Compound  Theory  Remark  Result
amorphous Si$_{11}$Se$_{75}$S$_{14}$  ML-r²SCAN  a learned potential made the glass  total dielectric constant (electronic + ionic) 6.78
monolayer arsenene contacted by Sc(0001)  ML-r²SCAN+rVV10 with HSE06 band edges  this method failed a lab check  n-type Schottky barrier height 1.18 eV